Every entry in this file is a machine-learned estimate of what the listed functional would return, not a calculated or measured result. Some random noise has been added.

Property: binding energy; system: the Au_i defect as a nearest neighbour of the Fe interstitial in zinc-blende BAs (remark: all defects neutral); ML-predicted HSE06 value: about 1.1 eV.
For a system consisting of a complex of the Cu interstitial and Br occupying one As site at nearest-neighbour separation in zinc-blende BAs, the ML-predicted HSE06 pair binding energy (neutral charge states, negative if unbound) is about 0.6 eV.
According to ML-predicted HSE06, the association energy (energy released on pairing, with all species neutral) for the Cu_i defect and one Sr atom in place of a host Si atom on neighbouring sites in SiC (P63mc) equals 3.2 eV.
Note that the ML-predicted r2SCAN bulk-to-interface segregation energy for Be substituting for Ge sitting between the Sc3Si5 (AlB2 type with ordered vacancies) film and the Ge(001) surface (remark: an idealized interface) is about -1.1 eV.
The ML-predicted HSE06 data give the pair binding energy for a pair of adjacent defects in SiGe, ordered as zinc blende (the real alloy is random) comprising Pt substituting for Si and the Si monovacancy (remark: all defects neutral) as 2.3 eV.
